README: all listed values are machine-learned estimates of what the stated method would give and should not be cited as calculations or measurements. Some random noise has been added.

Modelling interstitial B added to a monovacancy with four N substituted in its first shell in Ge (Fd-3m) (remark: all defects neutral) with estimated HSE06, one finds that the incremental interstitial binding energy is 3.3 eV.
For the work of separation after relaxation of Pt(001) on SiO2(111) (α-cristobalite structure) with Zr at a dose of 1.4e15 cm^-2 between them (remark: not checked against measurements), estimated r2SCAN yields 1.6 J/m².
For Bi at a site normally held by Al in the first coordination shell of the S_As substitutional defect in zinc-blende AlAs, the neutral complex binding energy expected from estimated HSE06 is 1.4 eV.
Estimated HSE06 predicts the association energy (energy released on pairing, with all species neutral) for Se on the N sublattice and a single Ag atom replacing B side by side in cubic BN to be about 3.5 eV.
This section concerns a single vanadium interstitial directly beside interstitial Fe in Si, whose pair binding energy (neutral charge states, negative if unbound) in estimated HSE06 is 1.47 eV.
With the estimated HSE06 functional, the binding energy (cost of moving the two defects far apart, all species neutral) for the Ag interstitial and the Cd-on-Si substitution on neighbouring sites in Si3N4 works out to 4.7 eV.
In the estimated HSE06 description of the Ni interstitial directly beside an extra Hf atom between lattice sites in anatase TiO2, the binding energy (energy released when two neutral defects form a neutral pair) is about -0.7 eV.
What does estimated HSE06 give for the binding energy (neutral pair relative to its separate neutral parts, positive if bound) of a complex of substitutional P on the Si site and the Cu_i defect at nearest-neighbour separation in SiGe? 0.6 eV.
For the defect binding energy (pair and separate parts all uncharged, positive means bound) for the nearest-neighbour pair of the Ag_Si substitutional defect and In on the Ge sublattice in SiGe, ordered as zinc blende (the real alloy is random), the estimated HSE06 value is about 0.8 eV.
Going by estimated r2SCAN+rVV10, the relaxed separation work for the CoAl(110)/Ta-ended tungsten carbide-type TaN(10-11) interface with N at a dose of 4.4e14 cm^-2 (remark: this method has passed no lab check, and failed one on pairs that react) should be 2.9 J/m2.
The estimated HSE06 result for the pair binding energy (neutral charge states, negative if unbound) of one Sc atom in an interstitial position with H at a site normally held by O as its nearest neighbour in orthorhombic Si2N2O is 2.1 eV.
For a system consisting of the C_i defect held at the PV complex in germanium, the estimated HSE06 attachment energy (one extra neutral interstitial joining a neutral cluster, positive if bound) is 3.7 eV.
Result for one Ag atom in place of a host Si atom directly beside one B atom in place of a host Ge atom in SiGe (F-43m), estimated HSE06 level, association energy (energy released on pairing, with all species neutral): 0.15 eV.
For the total binding energy (energy released on assembling the neutral cluster from isolated neutral defects) for the dopant-decorated vacancy ZnGe2V in Si, the estimated HSE06 value is 2.8 eV.
[estimated HSE06] The defect-pair binding energy for the nearest-neighbour pair of an interstitial Mn atom and substitutional Ru in silicon (remark: all defects neutral) is about 1.78 eV.
Using estimated r2SCAN, we find that the relaxed separation work (lower of the values for leaving the impurity on the film or on the substrate) for the interface between Au(001) and lithium niobate-type LiTaO3(10-10) containing 5.7 atoms/nm² of B (remark: not checked against measurements) is about 0.4 J/m².
Note that the estimated HSE06 defect binding energy (pair and separate parts all uncharged, positive means bound) for a single Mo atom replacing Si and Y at a site normally held by Si side by side in silicon is about 2.4 eV.
